{"compound": "cubic V (110) deposited on rhombohedral Sb2Te3 (0001)", "method": "ML-r2SCAN+rVV10 with HSE06 band edges", "remark": "this method failed a lab check", "ΦBn [eV]": -0.24}
{"compound": "Mn2FeB6", "space_group": "P63/mmc", "system": "(30-31)-oriented surface", "method": "ML-DFT (r2SCAN)", "E_surf [J m⁻²]": 2.47}
{"compound": "Ta3NbMo8", "space_group": "Immm", "method": "ML-DFT (r2SCAN)", "incompressibility [GPa]": 252}
{"compound": "BiZnCl4", "space_group": "P4/nnc", "method": "ML-r2SCAN+rVV10", "effective hole mass [m0]": 5.1}
{"compound": "BaAg2SnSe4", "space_group": "I222", "system": "Y at the Ba position, growth conditions giving the lowest defect formation energy", "method": "ML-r2SCAN+rVV10 with HSE06 band edges", "remark": "further charges may be stable", "E_form (EF at midgap) [eV]": 1.66}
{"compound": "magnesium telluride", "space_group": "F-43m", "system": "Te diffusing interstitially, path: the easiest", "method": "ML-r2SCAN+rVV10 on a learned potential's paths", "diffusion barrier [eV]": 0.25}
{"compound": "BeSn2Si2O7", "space_group": "P-421m", "method": "ML-DFT (r2SCAN)", "ΔEf [eV per atom]": -2.40}
{"compound": "MgTe2O4F2·H2O", "space_group": "C2/c", "method": "ML-DFT (r2SCAN)", "high-frequency dielectric constant ε∞ (r2SCAN)": 3.16}